Output of a DFT surrogate (not calculations):

PaRb2F7(20-1) slab (space group C2/c) | ML-r²SCAN | estimated band gap at the surface 4.59 eV
BaCo2S2O8(01-12) slab (space group R-3) | ML-r²SCAN+U | estimated band gap at the surface 3.10 eV